Approximate values: calculated results with some random noise added.

Here the conduction-band edge of Ba3V2O8 above that of Bi2OS2 for Bi2OS2 (001) covered by Ba3V2O8 (01-12) is given by approximate r2SCAN+rVV10 with HSE06 band edges as about 2.57 eV.
Method: approximate r2SCAN with HSE06 band edges; property: electron injection barrier; structure: GdSi deposited on SiGe (100) (remark: 4f levels left out); value: 0.56 eV.
Turning to WC (10-10)/InGaP2 (001) [zincblende (100)] (remark: this method failed a lab check: a barrier's change between two metals on one substrate), the approximate r2SCAN+rVV10 with HSE06 band edges electron injection barrier amounts to 0.98 eV.
Checked the approximate HSE06 migration barrier along [0 0 1] for Ti migration by the interstitial mechanism in SnO2 (P42/mnm, rutile, charge +3, unpaired electrons: 1) (remark: At the lowest form or the saddle a carrier is only weakly bound, and spreads over much of the supercell) and got 0.84 eV.
The E_mig within the (0 0 1) plane for migration of the Ca interstitial in bulk 2H-WSe2 (q = +2) (remark: r2SCAN's barrier changed by -0.26 eV from the smaller supercell to the larger, so it may not be converged in the cell's size), according to approximate HSE06, is 2.04 eV.
Applied to In on Zn's site next to In on Zn's site in wurtzite ZnO (P63mc), approximate HSE06 gives the pairing energy (neutral defects, positive if bound) as -0.52 eV.
